Estimated by a model fitted to DFT

| Formula | Functional | Remark | Ideal work of separation (W_sep) [J/m2] |
|---|---|---|---|
| ScGe(111) on top of PdSi(011) | ML-r2SCAN+rVV10 | - | 2.02 |
| ZrSiSe(001) on top of HfO2(010) (Pbca) | ML-r2SCAN+rVV10 | this method failed a lab check: work of separation | 1.11 |